Values estimated by a neural network for possibly hypothetical materials (not calculations).

rhombohedral In4CdSb4S (#160) by ML-r2SCAN → predicted band gap 0.0 eV
Fm-3m CaF2(111) covered by Fd-3m YNi2(100) by ML-r²SCAN+rVV10 with HSE06 band edges (remark: this method failed a lab check) → E_c − E_F at the interface 2.1 eV
monoclinic Pd6In7S8 (#4) by ML-r²SCAN+rVV10 → Drude plasma frequency 1.5 eV
orthorhombic LiSiB (#62), Li-on-Si antisite defect (LiSi) by ML-HSE06 (remark: further charges may be stable) → donor level (+/0) above E_v 0.1 eV
BaMnF4 (C2/c) by ML-r²SCAN+U → bulk elastic modulus 58 GPa
monoclinic SnZn7Cu16Si8S32 (#8) by ML-HSE06 + SOC → electron band mass 0.4 mₑ
triclinic CuGa3Al7ScTe2P10 (#1) by ML-r²SCANh → ΔH_f -0.7 eV atom⁻¹
TaB2 on CdTe(001) by ML-r²SCAN with HSE06 band edges (remark: this method failed a lab check) → E_c − E_F at the interface 0.3 eV
Cd3Ti on amorphous ZrO2, with 2 interfacial O atoms per nm² by ML-r2SCAN (remark: a learned potential made the glass; this method failed a lab check) → effective workfunction Φ_eff 3.8 eV
RbBr2F (P4/mmm) by ML-HSE06 → high-frequency dielectric constant 3.1
rhombohedral Sr4N2HCl (#166), (01-18) facet by ML-r2SCAN → surface energy 0.5 J/m2
Pna21 MgSiN2(010) deposited on P63mc CuI(11-20) by ML-r²SCAN+rVV10 with HSE06 band edges → VBM of the film relative to the substrate -1.7 eV
film of Ibam SiS2(010) on Fm-3m CoSi2(111) by ML-r²SCAN+rVV10 (remark: this method failed a lab check) → work of interfacial separation 0.3 J/m2
amorphous In2O3 deposited on Si by ML-r²SCAN with hybrid band edges (remark: a learned potential made the glass; this method failed a lab check) → electron barrier height -1.6 eV
amorphous Si0.53B0.36P0.11O1.88 by ML-r²SCAN+rVV10 (remark: a learned potential made the glass) → mass per unit volume 2.1 g/cc
F-43m CdSe(110) covered by I4/mcm Hf2Si(001) by ML-r²SCAN+rVV10 with HSE06 band edges (remark: this method failed a lab check) → E_c − E_F at the interface -0.4 eV
rhombohedral Sn3Sr14P12 (#146) by ML-r²SCAN+rVV10 → electron band mass 2.2 mₑ
amorphous Fe49La26Ti25 oxide by ML-r2SCAN (remark: a learned potential made the glass) → ε_s 21
monoclinic Th3Ti9P2Au10 (#12) by ML-HSE06 → predicted band gap 0.0 eV
orthorhombic AlIn5Sc6 (#65) by ML-r2SCAN → bulk resistivity at room temperature 23 μΩ-cm
rhombohedral Al2Ru3MnZr6O2 (#166), (10-11) facet by ML-r2SCAN → surface energy 2.0 J/m2
tetragonal Pt9Pd2Ti (#123), (001) facet by an ML model of the study of adsorption in HSE06 (starting from r²SCAN's structures) → HSE06 adsorption energy of CH3 0.5 eV
Mg13O12(O2) (R-3) by ML-r2SCAN → shear modulus G 115 GPa
monoclinic B2O3 (#9), (201) facet by ML-r2SCAN → surface energy 0.8 J/m2